Estimated by a model fitted to DFT

tetragonal SrTiO3, Al replacing a Sr atom paired with a Re_Sr substitution by ML-predicted HSE06 (remark: shallow levels aren't counted) => energy of the +4/+3 transition above the valence band top 1.82 eV
Si2N2O (Cmc21), barium replacing a silicon atom next to a Te_N substitution by ML-estimated HSE06 (remark: shallow levels aren't counted) => energy of the -1/-3 transition above the valence band top 6.17 eV
diamond cubic Si (Fd-3m), Ag_Si-Ag_Si complex by ML-HSE06 (remark: shallow levels aren't counted) => thermodynamic 0/-1 level above the valence band 0.68 eV
rutile GeO2 (P42/mnm), nearest-neighbor pair of Te on the O site and K substituting for Ge by ML-estimated HSE06 (remark: shallow levels aren't counted) => thermodynamic +4/+3 level above the valence band 0.64 eV
monoclinic HfO2, Ag on Hf's site next to interstitial H by ML-predicted HSE06 (remark: shallow levels aren't counted) => E(0/-1) − E_VBM 1.45 eV
crystalline InGaZnO4, with Ga and Zn ordered in rows, Al_In-V_In pair by estimated HSE06 (remark: shallow levels aren't counted) => position of the 0/-2 level above the VBM 1.38 eV
theta-Al2O3, Ca_Al-Ca_Al pair by ML-estimated HSE06 (remark: shallow levels aren't counted) => ε(-1/-2) above the valence band maximum 1.68 eV
zinc-blende ZnS (F-43m), nearest-neighbour configuration of the Mn_i defect and Be occupying one Zn site by ML-HSE06 (remark: shallow levels aren't counted) => +2/+1 ionization level above the VBM 1.04 eV
alpha-CaF2, C on the Ca sublattice in the first coordination shell of I occupying one F site by ML-estimated HSE06 (remark: shallow levels aren't counted) => +2/0 level, VBM-referenced 5.16 eV
HfZrO4 (Pc), Ga_Hf-Mn_Zr complex, an ordered alloy by surrogate HSE06 (remark: shallow levels aren't counted) => 0/-1 charge-state transition energy above the VBM 1.32 eV
β-Ga2O3, vacant Ga site adjacent to the Co interstitial by ML-HSE06 (remark: shallow levels aren't counted) => ε(+2/+1) referenced to the valence band edge 0.99 eV
4H-SiC, extra, interstitial Na atom beside an extra, interstitial F atom by ML-predicted HSE06 (remark: shallow levels aren't counted) => +2/0 level relative to the VBM 0.57 eV
zinc-blende GaAs (F-43m), nearest-neighbour configuration of substitutional Cu on the Ga site and the P_Ga substitutional defect by ML-estimated HSE06 (remark: shallow levels aren't counted) => transition level above valence band (+1/0) 0.06 eV
hexagonal La2O3, nearest-neighbor pair of a N atom occupying an O site and a Ca_La substitution by estimated HSE06 (remark: shallow levels aren't counted) => ε(+2/+1) above the valence band maximum 1.94 eV
cubic BAs (F-43m), O occupying one As site and Si on the B sublattice side by side by ML-HSE06 (remark: shallow levels aren't counted) => transition level for +1/0 relative to the VBM 0.49 eV
bixbyite In2O3 (Ia-3), 1NN complex of one Hf atom in place of a host In atom with Ca on the In sublattice by ML-predicted HSE06 (remark: shallow levels aren't counted) => (+1/0) level measured from the valence band maximum 0.32 eV